1. silver aluminum sulfide (AgAl5S8) [P4/n, tetragonal]: ML-HSE06 estimated minimum direct energy gap 3.13 eV
2. sodium indium antimonide (Na3In3Sb4) [I-43d, cubic]: ML-r²SCAN estimated minimum direct energy gap 0.55 eV
3. AsInS2 [P6_3mc, hexagonal]: ML-r2SCAN+rVV10 estimated minimum direct energy gap 1.15 eV
4. BeBr10Cs2K3Na2Rb [P1, triclinic]: ML-HSE06 estimated minimum direct energy gap 5.30 eV
5. sodium tantalum niobium bromide (Na9Ta2Nb4Br27) [I4/mmm, tetragonal]: ML-HSE06 estimated minimum direct energy gap 1.62 eV
6. Rb8S5Sb2Se7Sn2 [C2, monoclinic]: ML-HSE06 estimated minimum direct energy gap 2.68 eV
7. AsO5Sr2 [C2, monoclinic]: ML-r²SCAN estimated minimum direct energy gap 2.34 eV
8. radium bismuth aluminum oxide (RaBi2Al2O7) [R32, rhombohedral]: ML-HSE06 estimated minimum direct energy gap 4.81 eV
9. cadmium calcium oxide (Cd2CaO3) [P-3m1, trigonal]: ML-HSE06+D3 estimated minimum direct energy gap 2.80 eV
10. thallium holmium chloride (Tl3Ho2Cl9) [R-3c, rhombohedral]: ML-r2SCAN+rVV10 (remark: 4f levels left out) estimated minimum direct energy gap 4.76 eV
11. lanthanum gallium nitride (LaGa2N3) [Cmc2_1, orthorhombic]: ML-r²SCAN estimated minimum direct energy gap 2.19 eV
12. AgLiRb2SSe [Pmm2, orthorhombic]: ML-HSE06 estimated minimum direct energy gap 2.40 eV
13. SnPd(CN)4 [I4/m]: ML-r2SCAN+rVV10 estimated minimum direct energy gap 3.43 eV
14. iron aluminum chloride (FeAlCl5) [C2/c, monoclinic]: ML-r2SCAN+U+rVV10 estimated minimum direct energy gap 3.28 eV
15. BrCoO3Se [C2/m, monoclinic]: ML-r²SCAN estimated minimum direct energy gap 1.81 eV
16. GaH28N6O8Pb26 [P-1, triclinic]: ML-r2SCAN+rVV10 estimated minimum direct energy gap 1.25 eV